- orthorhombic La<sub>2</sub>GaGe<sub>4</sub>Sb<sub>4</sub>Pd<sub>4</sub>Au in Pmn2<sub>1</sub>, #31: ML-r2SCAN unscreened intraband plasma energy 3.30 eV
- rhombohedral NbPdZnPt in R3m, #160: ML-r2SCAN unscreened intraband plasma energy 4.81 eV
- cubic Zr<sub>6</sub>NbIn in Pm-3, #200: ML-r2SCAN unscreened intraband plasma energy 3.13 eV
- Y3MgPd8 in R3m: ML-r2SCAN unscreened intraband plasma energy 3.37 eV